| Compound | Space group | Case | Theory | Remark | Result |
|---|---|---|---|---|---|
| AlAs$_{1-x}$P$_x$ (x = 0.0625)/Al$_{0.125}$Ga$_{0.875}$As$_{0.625}$Sb$_{0.375}$ grown on GaAs(001) | - | - | ML-HSE06+SOC | this method failed a lab check | electron barrier from the first layer into the second 0.16 eV |
| arsenic in ruthenium at 800 K | - | - | ML-r²SCAN | - | free energy of segregation to grain boundaries -0.93 eV |
| Co$_{0.68}$Si$_{0.06}$B$_{0.26}$ amorphous alloy | - | - | ML-r²SCAN | a learned potential made the glass; the modulus is about 15% above a fully relaxed glass's | Young's modulus 199 GPa |
| LaWO$_4$ (lanthanum tungsten oxide) | C2/c | - | ML-r²SCAN+U | without LO-TO splitting | top optical phonon 810 cm-1 |
| CuZn$_2$AlS$_4$ (copper zinc aluminum sulfide) | P2$_1$/c | - | ML-r²SCAN+rVV10 | - | predicted band gap 2.18 eV |
| CaSiV2O8 | C2/m | - | ML-r²SCAN | - | bulk modulus 82 GPa |
| intermetallic HgFeBi | F$\bar{4}$3m | - | ML-r²SCAN | - | bulk modulus 57 GPa |
| Li$_2$ZnSnS$_4$ (lithium zinc tin sulfide) | Pmn2$_1$ | Li vacancy | ML-DD-RSH-CAM | further charges may be stable | transition level above valence band (+1/0) 0.86 eV |
| YPaO$_4$ (yttrium protactinium oxide) | R$\bar{3}$m | (10$\bar{1}$1) surface plane, from the bulk band edges | ML-HSE06 | - | ionization energy 7.43 eV |
| Yb on GaAs(110) | - | - | ML-r²SCAN | - | interface energy -2.62 J/m² |
| HfMoSi (hafnium molybdenum silicide) | Pnma | - | ML-r²SCAN+rVV10 | - | shear modulus 115 GPa |
| bilayer of NbFeTe$_4$ | - | - | ML-r²SCAN+rVV10 | this method failed a lab check | work of separation 0.365 J/m² |
| Bi$_2$LiSbSe$_2$ | Cc | - | ML-HSE06 | - | energy of formation -0.46 eV/atom |
| AgCrS2 | P63/mmc | (10-10) surface, from the bulk band edges | ML-r²SCAN+rVV10 | - | ionization energy 5.90 eV |
| Sn$_3$Zn/a-ZrO$_2$, with 7 interfacial O atoms per nm² | - | - | ML-r²SCAN | a learned potential made the glass; this method failed a lab check | effective work function 4.63 eV |
| Fddd TiSi$_2$(111)/P6$_3$/m Si$_3$N$_4$(10$\bar{1}$0) | - | - | ML-r²SCAN+rVV10 with HSE06 band edges | this method failed a lab check | electron barrier 3.48 eV |
| amorphous Hf73Ti23Sc4 oxide | - | - | ML-r²SCAN | a learned potential made the glass | static dielectric constant 21.1 |
| O$_{14}$P$_2$Sc$_3$Ti$_2$ | Pm | - | ML-r²SCAN | - | electronic permittivity 4.38 |
| a-Hf$_{0.79}$Ti$_{0.11}$Zr$_{0.1}$O$_2$ | - | - | ML-r²SCAN | a learned potential made the glass | static dielectric constant 20.5 |
| HgSnS2 | Pmc21 | - | ML-r²SCAN | - | shear modulus 12.3 GPa |
| Tl5Te2H | Cmme | - | ML-r²SCAN+rVV10 | - | bulk modulus 22.4 GPa |
| Ni$_{0.73}$B$_{0.19}$P$_{0.08}$ amorphous alloy | - | - | ML-r²SCAN | a learned potential made the glass | density 8.09 g/cm³ |
| SiB4O8 | C2 | at 300 K | ML-r²SCAN+U | - | isotopically pure lattice thermal conductivity 47 W/(m K) |
| PtInSi$_2$ (platinum indium silicide) | P$\bar{1}$ | (1$\bar{1}$1) surface plane | ML-r²SCAN | - | work function 4.49 eV |
| AsMgPSn | I2$_1$2$_1$2$_1$ | Ga-for-Sn substitution | ML-HSE06 | further charges may be stable | transition level above valence band (+1/0) 0.09 eV |
| ordered Hf$_{0.5}$Zr$_{0.5}$MgN$_2$ | P$\bar{6}$ | Li-for-Mg substitution | ML-DD-RSH-CAM | further charges may be stable | transition level above valence band (0/-1) 0.22 eV |
| IrP$_2$Si$_3$ | P1 | - | ML-r²SCAN | - | hole mass 0.52 m_e |
| KHgCl$_3$ (potassium mercury chloride) | Cmc2$_1$ | - | ML-r²SCAN+rVV10 | - | hole mass 1.76 m_e |
| Sr$_2$YAlO$_5$ (strontium yttrium aluminum oxide) | P2$_1$/c | T/K = 300 | ML-r²SCAN | - | isotopically pure lattice thermal conductivity 2.21 W/(m K) |
| ordered Zn$_{0.5}$Cd$_{0.5}$Se | I$\bar{4}$2d | Zn vacancy, in the growth regime where the defect forms most readily | ML-r²SCAN with HSE06 band edges | further charges may be stable | formation energy with Fermi level in mid gap 1.42 eV |
| YIr$_3$Si$_2$ (yttrium iridium silicide) | Im$\bar{3}$ | - | ML-r²SCAN | - | mean linear thermal expansion at 300 K 7.0 ppm/K |
| Pm-3m FeCo(110) on Fd-3m C(110), fit 2 | - | - | ML-r²SCAN+rVV10 with HSE06 band edges | this method failed a lab check | electron barrier 4.28 eV |